Estimates from a network trained on simulations for known or invented materials:

## Ag2GaTe3 (Cc, no. 9)
ML-DFT-r2SCAN results
bulk modulus B_0: 46.0 GPa

## Sr2Pb2BaCu3O8 (P21/c, no. 14)
ML-DFT-r2SCAN results
bulk modulus B_0: 88 GPa